Approximate values from a learned model for materials that may not exist (not calculations).

AlAu2Mg (Cm, monoclinic)
functional: ML-r2SCAN
imaginary part of the dielectric constant due to interband transitions at 1.5 eV: 28

CaZn (Pm-3m, cubic)
functional: ML-r2SCAN
imaginary part of the dielectric constant due to interband transitions at 1.5 eV: 4.0